Machine-learning estimates.

At the ML-r2SCAN+rVV10 with HSE06 band edges level, the NaInSe2 (10-14) [R-3m]/barium magnesium niobate (01-11) [P-3m1] interface shows a valence offset (film less substrate) of 1.98 eV.